Estimates, from a fitted model

ML-estimated index n
I3 N1, 2.99
PH4AsO3, 1.66
B14 Cl2 Nd2 O31, 1.55
C2 Mg1 O6 Sr1 [R-3c], 1.63
CoPtNO5, 2.27
Na5 Nb3 O11 Sr1, 1.83
CsLaSm4Ge2O12, 1.94
LiBrCl2, 1.82
Cr1 Se3 Sm1, 3.71
F1 La3 O12 Pb2 Si3, 1.95
H2 S17 Sr2 Te2 V4, 2.64
In1 N1 O3 [R-3c], 1.82
Br1 Cs1 Hg1 S1, 1.96
K2CdI4, 1.83
Ga1.98Fe0.02O3, 1.93
O1 S2, 1.86